Surrogate-model predictions

When Fm-3m NbC(100)/I-4 Zr3Te(100) is calculated with ML-estimated r²SCAN+rVV10, the work of separation W_sep is 2.5 J/m2. When Cmcm CrB(010)/Pm-3m HfIr3(111) is calculated with ML-estimated r²SCAN+rVV10, the work of separation W_sep is 5.1 J/m2. When Pa-3 CuS2(110)/Fm-3m Pd(110) is calculated with ML-estimated r²SCAN+rVV10, the work of separation W_sep is 2.8 J/m2. When I4/mmm TiAl3(001)/R-3m RbSmSe2(10-14) is calculated with ML-estimated r²SCAN+rVV10 (remark: this method failed a lab check: work of separation), the work of separation W_sep is 1.1 J/m2. We ran ML-estimated r²SCAN+rVV10 on Fm-3m Cu(111)/Cmcm YGe(010) and found that its work of separation W_sep is 2.6 J/m2. When Fd-3m ZnCr2O4(100)/P-4m2 AlInP2(001) [zincblende (100)] is calculated with ML-estimated r²SCAN+rVV10, the work of separation W_sep is 2.2 J/m2. When I4/mcm TiSb2(110) on P4/mmm MnPt(101) is calculated with ML-estimated r²SCAN+rVV10, the work of separation W_sep is 2.6 J/m2. When Fd-3m ScNi2(110)/Fm-3m Pd(110) is calculated with ML-estimated r²SCAN+rVV10, the work of separation W_sep is 5 J/m2. When Fm-3m ZrN(100) on Cmc21 Ge2ON2(110) is calculated with ML-estimated r²SCAN+rVV10 (remark: this method failed a lab check: work of separation), the work of separation W_sep is 2.1 J/m2. When R3m NiS(11-20)/Pm-3m AuZn(111) is calculated with ML-estimated r²SCAN+rVV10, the work of separation W_sep is 1.4 J/m2. We ran ML-estimated r²SCAN+rVV10 on Cmcm BaZnOS(010)/Fd-3m ZnCr2O4(100) and found that its work of separation W_sep is 0.9 J/m2. When P42/mnm RuO2(101)/C2/m Al2O3(100) is calculated with ML-estimated r²SCAN+rVV10 (remark: this method failed a lab check: work of separation), the work of separation W_sep is 1.1 J/m2. When I-42m Zr3GeO8(101)/Fm-3m Mg2Ge(110) is calculated with ML-estimated r²SCAN+rVV10, the work of separation W_sep is 1.8 J/m2. We ran ML-estimated r²SCAN+rVV10 on Pnma IrSi(011) on P-421c Pd4Se(100) and found that its work of separation W_sep is 3.6 J/m2. We ran ML-estimated r²SCAN+rVV10 on Immm Ti3B4(001)/Cmcm CrB(111) and found that its work of separation W_sep is 4.2 J/m2. We ran ML-estimated r²SCAN+rVV10 on Pm-3m FeNi3(111)/Pnma IrSi(101) and found that its work of separation W_sep is 4.1 J/m2.